Machine-learning estimates (not simulated directly):

Task: estimate the ML-DFT-r2SCAN result for tetragonal Sr2ScAg3O6 (P4/mmm, #123).
Answer: lowest plasma frequency 0.4 eV

Q: What does ML-DFT-r2SCAN give for trigonal Mg3PtCu8 (P3m1, #156)?
A: The lowest plasma frequency is 4.9 eV.

Task: estimate the ML-DFT-r2SCAN result for monoclinic Sr4La2CrAu (Pm, #6).
Answer: lowest plasma frequency 1.0 eV

Task: estimate the ML-DFT-r2SCAN result for orthorhombic MgTaB4 (Cmmm, #65).
Answer: lowest plasma frequency 3.5 eV